Estimates, from a fitted model

Columns: ML-estimated bandgap [electronvolts]; ML-estimated formation enthalpy [eV/atom]; ML-estimated atomic volume [Å³]; ML-estimated linear coefficient of thermal expansion [ppm/°C]
K6MnZn7S11 is 3.05, -1.21, 23.4, 18.6
Mg2Si0.3Ge0.7 is 0.71, -0.33, 21.6, 14.1
Cs0.04K0.96B5O8 is 5.77, -2.67, 11.46, 21.1
B0.3SiC0.7 is 1.68, -0.17, 11.04, 4.1
Mo0.9W0.1O2 is 1.07, -2.06, 11.02, 5.8
Pnma Pr6Se4BrN3 is 1.89, -2.03, 24.0, 11.0
RbDy0.1Tb0.9S2 is 3.64, -2.13, 27.4, 15.1
Na0.08K0.92TcO4 is 3.50, -1.75, 16.82, 45.4
RbLaSb4O12 is 3.52, -2.05, 14.23, 8.0
Pr0.95Nd0.05LuSe3 is 1.54, -2.11, 25.9, 12.0
Na9AuO4Cl4 is 2.55, -1.67, 17.64, 31.6
Mn0.6Co0.4Se is 1.26, -0.61, 19.78, 13.7
AsNaS2Tl is 2.05, -0.57, 25.3, 24.5
Nd4GaBiTe9 is 0.62, -1.21, 31.5, 14.1
In5C3N is 0.89, 0.38, 16.35, 11.2
Li2MgGeS4 is 3.43, -1.22, 20.7, 9.6
Sm(GaS2)3 is 2.65, -1.31, 21.5, 10.6
Ba2GaTaO6 is 4.32, -3.10, 13.19, 9.0
HfPN3 is 3.40, -1.20, 10.68, 5.3
SeMnPO5 is 4.36, -1.91, 12.93, 11.5
H6CoC4S6 is 2.72, -0.04, 14.87, 23.2
Ge0.19Pb0.81Se is 0.29, -0.44, 27.9, 18.8
CsPb0.2Sn0.8I3 is 1.28, -1.04, 46.0, 30.3
NaGaS2 is 3.55, -1.18, 22.3, 16.4
RbLuTe2O8 is 2.93, -1.92, 14.77, 11.0
Ag2BaSiS4 is 2.40, -1.06, 22.8, 13.7
Sm4GdMn2Fe3O15 is 1.59, -2.90, 11.95, 9.2
BaMn2Sb1.4As0.6 is 0.50, -0.69, 26.4, 17.0
Pnma HoInS3 is 1.91, -1.53, 22.0, 12.0
Tl2Al3AgSe6 is 2.13, -0.79, 26.7, 12.1
Ba2PrInSe5 is 2.23, -1.83, 30.2, 13.1
CdIn2Se2S2 is 1.93, -0.73, 25.6, 8.2